Estimates for ideal, clean interfaces

With ML-estimated r2SCAN+rVV10, we obtain for body-centered tetragonal indium (001)/orthorhombic yttrium monosilicide (111) a work of separation of 1.37 J/m². With ML-estimated r2SCAN+rVV10, we obtain for monoclinic niobium pentoxide (001)/orthorhombic lead bromide (101) a work of separation of 0.43 J/m². With ML-estimated r2SCAN+rVV10, we obtain for orthorhombic Pd3S (001)/hexagonal zirconium diboride (0001) a work of separation of 4.55 J/m². Calculations on Pnma GeSe(100) on P-3m1 PtS2(0001) with ML-estimated r2SCAN+rVV10 yield a work of separation of 0.33 J/m². With ML-estimated r2SCAN+rVV10, we obtain for fcc copper (100)/trigonal SrGeTeO6 (0001) (remark: this method failed a lab check: work of separation) a work of separation of 0.44 J/m². With ML-estimated r2SCAN+rVV10, we obtain for cubic barium fluoride (110)/tetragonal AlInAs2 (112) [zincblende (110)] a work of separation of 0.89 J/m². With ML-estimated r2SCAN+rVV10, we obtain for cubic zinc selenide (110)/monoclinic Bi2In4S9 (100) a work of separation of 0.48 J/m². With ML-estimated r2SCAN+rVV10, we obtain for an Al3Sc (111) coating on nickel monosilicide (210) (remark: this method has passed no lab check, and failed one on pairs that react) a work of separation of 2.65 J/m².